Surrogate-model predictions

Pd₇Se₂(100)/VIr₃(111); estimated r2SCAN+rVV10; work of separation W_sep: 3.49 J m⁻²